ML estimates for known or invented materials:

Q: What does ML-r2SCAN+U give for MgZnV2O6 (Cm)?
A: The valence-band hole effective mass is 7.1 m₀.

Task: estimate the ML-r2SCAN+rVV10 result for Ca3HgH32N8F16 (Pc).
Answer: valence-band hole effective mass 11.2 m₀